Sn₄Zn (C2/m); ML-r2SCAN; lowest plasmon frequency: 13.1 eV
As₂H₁₆N₁₅O₂ (P1̄); ML-r²SCAN+rVV10 shifted to the HSE06 gap; refractive index extrapolated to infinite wavelength: 1.71
Ru(0001) on MgAl2O4(001) (spinel structure); ML-r²SCAN+rVV10; film–substrate separation: 2.39 Å
InLaS₄Sr (P2₁/m), at 300 K; ML-r2SCAN; lattice thermal conductivity at a grain size of 100 nm: 0.89 W m⁻¹ K⁻¹
AgCl₅LiY (C2/c); ML-r²SCAN shifted to the HSE06 gap + spin-orbit coupling; predicted offset of the absorption onset above the band gap: 0.215 eV
CuRhS₂Se₂ (P2₁/c); ML-r2SCAN; perceptual lightness L*: 69.9
film of cubic barium oxide (100) on rhombohedral silver indium oxide (011̄2); ML-r²SCAN+rVV10; shortest nearest-neighbour distance across the interface: 2.23 Å
HfW₂/cadmium sulfide (0001); ML-r²SCAN with HSE06 band edges (remark: this method failed a lab check); Schottky barrier Φp: 2.39 eV
CdGa₂Pt₄Y (Amm2); ML-r2SCAN; C66: 59.5 GPa
Ag₂CaMnNiPt₂ (I4̄m2); ML-r2SCAN; ε″(633 nm): 18.5
Ni2CoTi3(PO4)6 (R3); ML-r²SCAN+U shifted to the HSE06 gap; predicted offset of the absorption onset above the band gap: 0.057 eV
B₆O₁₈Ra₆RhY (R3̄); ML-r2SCAN; specific heat at constant volume at 298 K: 0.301 J/g·K
Y3Zr2Ga3 (Immm); ML-r2SCAN; smallest principal value of unscreened ħω_p: 2.07 eV
Al₂SSi (I4̄2d); ML-r2SCAN; maximum e31,f: 0.200 C/m²
CuGeP₂Se₈Y (P1̄); ML-GW (G0W0@r²SCAN); predicted lowest direct bandgap including spin-orbit interaction: 2.20 eV
Al₂Ge₄Sc₃Ti (R3̄m); ML-r2SCAN; unscreened Drude plasma frequency ħω_p: 3.00 eV
Cu₄MnSc₃ (P4/mmm); ML-r2SCAN; plasmonic figure of merit −ε′/ε″ at 633 nm: 0.33
lutetium scandium oxide (Pna2₁); ML-r2SCAN; c-axis hole effective mass: 5.3 m_e
N₂S₃Y₄ (C2/c), at 300 K; ML-r2SCAN; lattice thermal conductivity: 5.5 W m⁻¹ K⁻¹
UAsGe (P4/nmm); ML-r²SCAN+rVV10; mean acoustic wave velocity: 2.60 km s⁻¹
AsNY₂ (P4/nmm); ML-r2SCAN; DOS at the Fermi level: 0.0437 per eV per atom
CaSn4 (P-31m); ML-r2SCAN; lowest Drude plasma frequency: 3.58 eV
Ga₂IRhSe₄ (C2/m); ML-r²SCAN + spin-orbit coupling; spin-splitting parameter α of the valence band: 0.0000 eV Å
caesium hexafluorohafnate (P3̄m1); ML-r²SCAN shifted to the HSE06 gap; ordinary index no at 589 nm (E ⊥ c): 1.52
Ga₃GeNiRhTb₃ (P6̄); ML-r2SCAN; Fermi-level DOS including spin-orbit effects: 0.465 per eV per atom
Ba2Co3Al5 (Ibam); ML-r2SCAN; reflectance at 650 nm: 52.5 %
La₄PbZn₃ (P4/mmm); ML-r2SCAN; perceptual lightness L*: 81.3
MgMoC2 (P63/mmc); ML-r2SCAN; real dielectric function ε1(633 nm): 5.1
Al₅ILiSb₅ (R3m); ML-r²SCAN+rVV10 and r²SCAN; electron–LO-phonon coupling constant αe: 0.326
AgTlGeS4 (I-4), at 300 K; ML-r²SCAN+rVV10; lattice thermal conductivity: 1.11 W m⁻¹ K⁻¹
Au₄BaTa₂ (Cmmm); ML-r2SCAN; lowest Drude plasma frequency: 2.50 eV
RhAl3Sb2Se2 (P-4m2); ML-r2SCAN; maximum e31,f: 0.114 C/m²